Rough figures, taken from calculations and perturbed at random.

For magnesium substituted for aluminum or gallium at the interface between Al0.5Ga0.5As and the GaAs(001) substrate (1.56×10¹⁴ atoms/cm²), the segregation energy (from the interior of Al0.5Ga0.5As) expected from approximate HSE is about 0.0 eV.
Question: For PrNbO4(110) [C2/c] with a CdO(100) [Fm-3m] overlayer (remark: 4f levels left out), what is the valence offset (film less substrate) in approximate r2SCAN+rVV10 with HSE06 band edges? Answer: 0.61 eV.
Within approximate r2SCAN+rVV10 with HSE06 band edges, the electron barrier from the lower sheet into the upper for Mo0.25W0.75Se2 on HfNCl comes to about 0.86 eV.
Within the approximate r2SCAN+rVV10 with HSE06 band edges approximation, the conduction offset (film less substrate) for MoSe2(0001) [P63/mmc] with a GaSb(111)A [F-43m] overlayer takes the value about 0.4 eV.
For the transition level below conduction band (+1/-1) for C on O's site next to interstitial H in bixbyite In2O3 (Ia-3), the approximate HSE value is about 0.33 eV.
In the approximate r²SCAN description of diffusion of interstitial gallium in bixbyite Sc2O3 (q=+1), the migration barrier (in all three dimensions) is 1.04 eV.
Approximate HSE06 (VASP, unrelaxed, k points: 2) predicts the segregation energy from the bulk for gallium replacing silicon at site 3 (surrounded by 2 Ti and 4 Si) in atomic plane 2 of sample 14 of an amorphous Ti0.50Si0.50 contact on silicon to be about -1.85 eV.
In this work, the lowest energy found relative to the nearest pair (charge +2, 3.64 Å apart) for a fluorine–aluminum defect pair (F_O–Al_Mg) in MgO (Fm-3m) at the approximate r²SCAN level is -0.24 eV.
At the approximate r²SCAN level, the valence band offset (InAs less GaSb) for the interface of InAs on GaSb(001) is about -0.36 eV.
Q: What is the approximate HSE binding energy (positive if they attract) (C_N(0) + Si_B(+1) → C_N–Si_B(+1)) for a silicon–carbon defect pair (Si_B–C_N) in cubic BN? A: about 0.12 eV.
